Surrogate-model predictions

TiB(210) deposited on NdMg<sub>2</sub>(110) by ML-estimated r²SCAN+rVV10 -> W<sub>sep</sub> 2.4 J m⁻²